These calculated values have been blurred a little, so none is exact

HfZrO4 (Pc), substitutional Sr on the Hf site as a nearest neighbour of an empty O lattice site, an ordered alloy; approximate HSE06; E(0/-1) − E_VBM 4.06 eV
alpha-quartz SiO2 (P3221), substitutional P on the Si site paired with Zr occupying one Si site at nearest-neighbour distance; approximate HSE06 (remark: the host may rearrange around P_Si–Zr_Si(-1)); position of the +1/-1 level above the VBM 5.03 eV
4H-SiC (P63mc), Be on Si's site next to vanadium (V, which isn't a vacancy) on Si's site; approximate HSE06 (remark: at or just beyond a band edge in HSE06); (2-/3-) charge transition level above the VBM 2.76 eV
β-Si3N4, C on the N site paired with a C_Si substitution; approximate HSE06; -1/-3 thermodynamic level (from VBM) 5.01 eV